{"compound": "Mn5Fe2Se8", "space_group": "P2", "method": "ML-HSE06", "estimated band gap [eV]": 1.62}
{"compound": "La3HoZr4FeRh3", "space_group": "P21/c", "method": "ML-HSE06", "remark": "4f levels left out", "estimated band gap [eV]": 0.00}
{"compound": "NiPdV2O8", "space_group": "P-3m1", "method": "ML-HSE06", "estimated band gap [eV]": 2.79}
{"compound": "C16H8Cl2N2", "space_group": "P21/c", "method": "ML-HSE06", "estimated band gap [eV]": 3.17}
{"compound": "BaMgP2O7", "space_group": "P-1", "method": "ML-GW (G0W0 from r²SCAN)", "estimated band gap [eV]": 8.84}
{"compound": "pyrite-type RuSe2", "method": "ML-HSE06", "estimated band gap [eV]": 1.11}
{"compound": "Sr7AlOs2O15", "space_group": "C2", "method": "ML-HSE06", "estimated band gap [eV]": 1.00}
{"compound": "Na4Li3Ni2H11", "space_group": "P6322", "method": "ML-HSE06", "estimated band gap [eV]": 2.57}
{"compound": "PdTiO4", "space_group": "Cmmm", "method": "ML-HSE06", "estimated band gap [eV]": 1.11}
{"compound": "NaGa5Se8", "space_group": "F-43m", "method": "ML-HSE06", "estimated band gap [eV]": 0.46}
{"compound": "Ca2Mn8In", "space_group": "C2/m", "method": "ML-HSE06", "estimated band gap [eV]": 0.00}
{"compound": "Cd2GeSiN4", "space_group": "I-42m", "method": "ML-HSE06", "estimated band gap [eV]": 2.02}